Estimates, from a fitted model

# ML-estimated energy gap [eV]; ML-estimated Vickers hardness H_V [gigapascals]
BiTa0.25Nb0.75O4 3.00 4.70
C₀.₉Ge₀.₁ 4.05 65
Bi₁₂Cu₃O₂₅Sr₄ 1.78 3.70
Tl0.4AgPCu1.6S4 2.21 2.38
KMg₂Nb₃O₁₀ 3.74 7.2
Br₂Cl₄Co₂Hg₃Se₂ 2.23 0.93
BaNdO₄Tl 2.56 4.58
Zr₀.₁Tl₂InGa₀.₉Se₄ 1.61 1.20
I₃MnRb (#11) 3.46 0.56
GdSi66 0.90 8.6
CdCuGaSe₃ 1.71 2.32
NbO₀.₈₉N₀.₉₂I₀.₀₈ 1.81 12.3
Br₂IK₂Li 5.91 0.181
Hg₀.₉Co₀.₁I₂ 2.45 0.478
I₆MgTl₄ (#104) 2.82 0.449
CsNbSO6 3.67 3.69
BeGe₂Mg₄O₉ 6.13 9.9
Y2C2S7 3.02 2.18
AgEuPrS₃ 1.84 1.88
Ag₃DyTe₃ 0.58 1.04
TbSCl0.94F0.06 3.18 2.54
Ti0.82Gd0.18O2 (I41/amd) 3.28 8.5
BaCsPS₄ 3.96 1.37
Bi₂Br₃I₆K₃ (#164) 2.00 0.486
Ga₁.₉₁₂₄Mo₀.₀₈₇₆O₃ 4.32 12.5
Cu₀.₀₄Ag₀.₉₆InTe₂ 0.98 1.24
Ag₂Se₄SnSr 1.23 1.28
CsSnCl₂.₉₅Br₀.₀₅ 2.69 0.56
Na2Re2S5 1.23 2.14
P₂Rb₂S₇Sm 2.89 1.63
Sb1.9Ni0.1Te3 0.29 0.73
RbNdSiS3.92Te0.08 3.31 2.42